Values estimated by a neural network for real and hypothetical materials

Calculations on Nb12Rh3Ga in Pmmm with ML-r2SCAN meta-GGA yield an interband imaginary permittivity ε″ at 2 eV of 36.7. With ML-r2SCAN meta-GGA, we obtain for SrNiC2 in Amm2, No. 38 an interband imaginary permittivity ε″ at 2 eV of 12.9. Calculations on NbMo14Ga in Cmmm, No. 65 with ML-r2SCAN meta-GGA yield an interband imaginary permittivity ε″ at 2 eV of 32.3. Calculations on TiNbS4 in C2/m, No. 12 with ML-r2SCAN+rVV10 yield an interband imaginary permittivity ε″ at 2 eV of 9.2. Calculations on ScTa6C3S6 in C2/m with ML-r2SCAN meta-GGA yield an interband imaginary permittivity ε″ at 2 eV of 7.3. With ML-r2SCAN+rVV10, we obtain for Y2Pu2Te7 in Cmcm, No. 63 an interband imaginary permittivity ε″ at 2 eV of 5.66. With ML-r2SCAN meta-GGA, we obtain for SnCa2ZrSb2 in I4mm, No. 107 an interband imaginary permittivity ε″ at 2 eV of 11.0. Calculations on Nb2MoMn in Fm-3m, No. 225 with ML-r2SCAN meta-GGA yield an interband imaginary permittivity ε″ at 2 eV of 30.1. Calculations on Ta4NiAs in P4/mcc, No. 124 with ML-r2SCAN meta-GGA yield an interband imaginary permittivity ε″ at 2 eV of 26.4. Calculations on Nd3Ca2Rh3 in P6_3/mcm, No. 193 with ML-r2SCAN meta-GGA yield an interband imaginary permittivity ε″ at 2 eV of 21.0. Calculations on Pd2AuIn in I4/mmm, No. 139 with ML-r2SCAN meta-GGA yield an interband imaginary permittivity ε″ at 2 eV of 13.3. With ML-r2SCAN meta-GGA, we obtain for Sc16GaFe2F3 in C2/m, No. 12 an interband imaginary permittivity ε″ at 2 eV of 18.0.